Estimated by a model fitted to DFT

{"compound": "monoclinic ZrO₂", "system": "Re_Zr-Fᵢ pair", "method": "ML-estimated hybrid DFT (HSE06)", "binding energy of the complex (Fermi energy at the conduction band edge, positive = bound) [eV]": -0.22}
{"compound": "alpha-Al₂O₃", "space_group": "R3̄c, rhombohedral", "system": "pair made of interstitial Al and the vanadium interstitial", "method": "ML-predicted hybrid DFT (HSE06)", "remark": "shallow levels aren't counted", "(+4/+3) defect level above the top of the valence band [eV]": 4.66}
{"compound": "β-Ga2O3", "space_group": "C2/m", "system": "vacancy of Ga next to interstitial Mn", "method": "estimated hybrid DFT (HSE06)", "binding energy of the complex (V_Ga′′′ + Mnᵢ• → (V_Ga–Mnᵢ)′′, positive = bound) [eV]": 2.92}
{"compound": "4H-SiC", "system": "Ga_Si-Crᵢ pair", "method": "surrogate hybrid DFT (HSE06)", "remark": "shallow levels aren't counted", "(+1/0) defect level below the bottom of the conduction band [eV]": 1.54}
{"compound": "zinc-blende ZnS", "space_group": "F-43m", "system": "Be on Zn's site next to interstitial O", "method": "surrogate hybrid DFT (HSE06)", "remark": "shallow levels aren't counted", "(+1/0) defect level above the top of the valence band [eV]": 0.29}
{"compound": "CaF2", "space_group": "Fm-3m", "system": "N on F's site next to Zr on Ca's site", "method": "ML-estimated hybrid DFT (HSE06)", "remark": "shallow levels aren't counted", "(+1/0) defect level above the top of the valence band [eV]": 3.78}
{"compound": "2H-WS₂", "space_group": "P6₃/mmc, hexagonal", "system": "I_S-Nb_W pair", "method": "ML-estimated hybrid DFT (HSE06)", "binding energy of the complex (Fermi energy at the conduction band edge, positive = bound) [eV]": 0.62}
{"compound": "Sc2O3", "space_group": "Ia-3", "system": "Re migration by the vacancy mechanism, bixbyite, on Sc's site, paired with a vacancy of Sc, charge -3", "method": "surrogate hybrid DFT (HSE06)", "migration barrier [eV]": 2.95}